Machine-learning estimates, not calculations

compound, space group, case, method, remark, result
monoclinic HfO2, P21/c, nearest-neighbour pair of Si on the Hf sublattice and Fe at an interstitial site, ML-estimated HSE06, -, binding energy (attraction positive) for Si_Hf(0) + Fe_i(+4) → Si_Hf–Fe_i(+4) 1.74 eV
monoclinic ZrO2, -, complex of N at an interstitial site and Lu on the Zr sublattice at nearest-neighbour separation, ML-estimated HSE06, -, binding energy in the neutral charge state 2.51 eV
bulk 2H-WSe2, -, Cl_Se substitution paired with Na at a W site, surrogate HSE06, shallow levels aren't counted, location of ε(0/-1) above the valence band edge 0.47 eV
β-Ga2O3, -, La_Ga-La_Ga pair, ML-predicted HSE06, -, charge-conserving binding energy for La_Ga(0) + La_Ga(0) → La_Ga–La_Ga(0) 0.06 eV